Estimated by a model fitted to DFT

| Compound | Theory | Work of separation [J/m²] |
|---|---|---|
| trigonal PtSe$_{2}$(0001)/monoclinic Sr$_{2}$Ru$_{3}$O$_{10}$(100) interface | ML-predicted r2SCAN+rVV10 | 0.37 |